Lu2TeO2 possesses an ML-estimated lattice thermal conductivity of 6.2 W/m·K.
W0.75Mo0.25B2, ML-estimated incompressibility: 350 gigapascals (RT)
Among its properties, Sr(CdN)2 has an ML-estimated refractive index of 2.78.
At room temperature the ML-estimated point of fusion of Rb9SbTe6 [I4/mcm] is approximately 1171 kelvin.